Neural-network predictions for possibly hypothetical materials (not simulated directly).

ML-r²SCAN and HSE06 run on ReBaO₃ (C2/c) finished: ε∞ = 5.7
ML-r²SCAN+rVV10 run on As₂₈S₇₂ glass (remark: a learned potential made the glass) finished: ΔEf = 0.0 eV per atom
ML-r²SCAN run on AlMo on amorphous HfSiO4 with 2 O/nm² between them (remark: a learned potential made the glass; this method failed a lab check) finished: WF_eff = 4.2 eV
ML-r²SCAN+rVV10 run on monoclinic Pt₆Si₅ (001)/orthorhombic barium carbonate (100) interface (remark: this method failed a lab check) finished: work of separation W_sep = 1.0 J/m2
ML-r²SCAN+rVV10 run on zirconium disulfide monolayer supported on thallium (0001) finished: work of separation without relaxation = 0.6 J/m2
ML-HSE06 run on SrCd2Zn2S5 (P2221) finished: estimated VBM–CBM gap = 2.6 eV
ML-r²SCAN run on Au₂MoTcN₄ (P2₁2₁2₁) finished: incompressibility = 204 GPa
ML-r²SCAN+D3 run on Si₁₄Ga₅Ge₄Se₇₇ glass (remark: a learned potential made the glass) finished: estimated Eg excluding tail states = 1.7 eV
ML-r²SCAN run on amorphous SiO₂/HfO₂ interface modified by an oxide layer of 75 at.% Cs and 25 at.% Rb on a cation basis (remark: a learned potential made the glass; this method failed a lab check; the HfO2 is largely crystalline) finished: ΔVth = -2.19 V
ML-HSE06 with spin-orbit coupling where it matters, over all directions run on Be₂NdBN₃H (P-62c) finished: electron band mass = 0.6 m0
ML-r²SCAN run on AuSb on amorphous HfO2 (remark: a learned potential made the glass) finished: ideal work of separation with unrelaxed surfaces = 0.3 J/m2
ML-r²SCAN+rVV10 run on TaSr₃Sb₃O (Pnma) finished: isotopically pure average lattice thermal conductivity at room temperature (r2SCAN, BTE) = 2.4 W m-1 K-1